Estimates, from a fitted model

Columns: ML-estimated band gap E_g [eV]; ML-estimated thermal conductivity λ [W/(m K)]; ML-estimated tensile modulus [gigapascals]; ML-estimated Debye temperature θ_D [kelvins]; ML-estimated average volume per atom [Å³]
MgS0.02O0.98 7.49 29.5 303 931 9.47
NbFe<sub>4</sub>Ag<sub>3</sub>W<sub>6</sub>O<sub>28</sub> 2.11 1.97 123 358 12.31
BaSiAg<sub>2</sub>RuS<sub>6</sub> 1.86 0.55 56 235 21.9
InSb<sub>0.93</sub>P<sub>0.07</sub> 0.19 5.8 56 208 33.4
Mn<sub>2</sub>YNbO<sub>6</sub> 2.36 2.14 170 477 12.00
SmGaO<sub>3</sub> 4.94 6.1 232 513 11.34
Cmc21 LaY3S6 2.42 1.59 85 309 23.5
Na<sub>3</sub>As<sub>0.6</sub>P<sub>0.4</sub>S<sub>3</sub> 2.94 1.03 30.9 265 22.5
Pnma RbInTe<sub>2</sub>O<sub>6</sub> 3.93 1.26 55 251 16.81
CsTe<sub>3</sub>Cu<sub>5</sub> 0.87 0.500 41.6 172 23.3
NiO4PtSr 1.87 3.10 135 342 12.56
P-1 RbInS3O8 4.56 1.69 31.6 246 16.01
NaSb0.99Y0.01P2S6 2.44 1.07 25.7 213 23.6
NiSCl 1.46 5.6 64 281 17.94
F-43m In<sub>3</sub>N<sub>2</sub>P 0.65 27.4 115 338 18.34
NbBi<sub>3</sub>O<sub>7</sub> 2.70 0.88 110 293 14.65